A fitted model's guesses for known or invented materials

According to ML-r²SCAN, cubic intermetallic Rh3Fe [No. 223] has a ħω_p of 3.94 eV.
At the ML-r²SCAN level, triclinic intermetallic Pd3Ag [No. 2] shows a ħω_p of 4.82 eV.